None of the values below was calculated or measured; each is a machine-learned estimate of what the named method would yield. Some random noise has been added.

For the PBe3V complex in Si (Fd-3m) (remark: all defects neutral), the overall binding energy expected from ML-HSE06 is about 6.33 eV.
When a layer of Ir(111) on a substrate of Ru-ended RuSi(111) (caesium chloride structure) with 4.6 Mn atoms per square nanometre sandwiched between them (remark: this method has passed no lab check, and failed one on pairs that react) is treated with ML-r2SCAN+rVV10, the relaxed interfacial work of separation is 4.42 J/m2.
This section concerns interstitial Pt at the interface between CaGe and Si(001) (remark: an idealized interface), whose dopant segregation energy in ML-r2SCAN is -1.79 eV.
For the Cr interstitial adjacent to a single Pt atom replacing Ge in SiGe, ordered as zinc blende (the real alloy is random), the ML-HSE06 pair binding energy (neutral charge states, negative if unbound) is about 1.9 eV.
The ML-r2SCAN functional places the separation energy per unit area (after relaxation, impurity kept on the side that minimizes the energy) for the Rh(111)/rock salt-type VN(001) boundary decorated with Si impurities at 4.3e14 cm⁻² (remark: not checked against measurements) at about 1.7 J/m².
ML-HSE06 puts the trap binding energy (last interstitial only, all species neutral, positive if trapped) for an interstitial S atom added to the vacancy-centred As4V cluster in germanium at 0.66 eV.
For reference, the ML-r2SCAN+rVV10 relaxed interfacial work of separation for the Bi(0001)/Nb2O5(111) (B-type pentoxide structure) interface with C at an areal density of 10.9 nm^-2 (remark: this method failed a lab check: a work of adhesion's change between two substrates) is about 0.6 J/m².
Result for the B-on-Ge substitution immediately neighbouring the Au-on-Ge substitution in Ge (Fd-3m), ML-HSE06 level, pairing energy (isolated neutral defects minus neutral pair, positive if bound): about 0.2 eV.
Note on an overlayer of TiN(001) on LaPO4(010) (monazite structure) with Si impurities at 1.3e15 cm⁻² at the buried interface (remark: this method failed a lab check: a work of adhesion's change between two substrates): relaxed separation work with ML-r2SCAN+rVV10 is 0.60 J/m2.
At the ML-HSE06 level, the interstitial binding energy (relative to the existing neutral cluster and a distant neutral interstitial, positive if bound) for a single Zr interstitial trapped by a vacant site bordered by two N in substitutional positions in germanium is 5.2 eV.
For Ag substituting for B with an interstitial Na atom as its nearest neighbour in BAs, we find the ML-HSE06 binding energy (energy released when two neutral defects form a neutral pair) to be 1.9 eV.
System: a single SbSn2V defect in silicon (remark: all defects neutral); functional: ML-HSE06; cumulative binding energy: 3.17 eV.
Entry for Sn on a host lattice site at the interface of SiGe(110) with an overlayer of ScRh (remark: an idealized interface): ML-r2SCAN interfacial segregation energy = -0.7 eV.
If you need the incremental binding energy (separate cluster and interstitial minus the combined complex, all neutral) for silicon containing Mo at an interstitial site attached to a vacancy with two N on neighbouring lattice sites, ML-HSE06 gives about 1.8 eV.
For substitutional S placed at the La-on-Ge(001) interface (remark: an idealized interface), we find the ML-r2SCAN bulk-to-interface transfer energy (dopant energy at the best interface site minus that in the semiconductor) to be -5.44 eV.
